1. a-Y0.61La0.39O0.488N0.674: ML-r²SCAN+rVV10 (remark: a learned potential made the glass) density ρ 5.45 g/cm³
2. Be3TeO6 in No. 148: ML-r²SCAN+U static k value 7.7
3. a-Be0.7Ta0.3O1.45/GaN insulator-semiconductor interface: ML-r²SCAN with hybrid band edges (remark: a learned potential made the glass; this method failed a lab check) electron tunneling barrier 1.92 eV
4. Tb2Dy3S6 in No. 12: ML-r2SCAN (remark: 4f levels left out) estimated E_gap 0.00 eV
5. bct In, dilute limit of Cu doping: ML-r2SCAN ΔH_sol (elemental solute reference) 0.77 eV
6. Cu3Au(111) on HfO2(100) (polar orthorhombic hafnia structure): ML-r²SCAN+rVV10 with HSE06 band edges electron Schottky barrier 1.94 eV
7. amorphous Si74Al26 oxynitride with 66% N: ML-r²SCAN with HSE06's shift (remark: a learned potential made the glass; this method failed a lab check) estimated E_Tauc 4.94 eV
8. benitoite-type KMgP3O9, substitutional F on the O site (FO): ML-r²SCAN with HSE06 band edges (remark: further charges may be stable) (0/+) donor level above the valence band 4.11 eV
9. Sc5Rh2 in No. 72: ML-r2SCAN plasma frequency ω_p 1.98 eV
10. GeS monolayer supported on Ag(100): ML-r²SCAN+rVV10 with HSE06 band edges (remark: this method failed a lab check) electron Schottky barrier 0.78 eV
11. Li2BaS2 in P-3m1: ML-r2SCAN formation energy -1.84 eV per atom
12. NiAs-type RhTe(10-10) deposited on orthorhombic BaZnF4(010): ML-r²SCAN+rVV10 with HSE06 band edges (remark: this method failed a lab check) electron Schottky barrier 3.17 eV